1. MgCu/amorphous HfO$_{2}$: ML-r2SCAN (remark: a learned potential made the glass; this method failed a lab check) effective work function 3.36 eV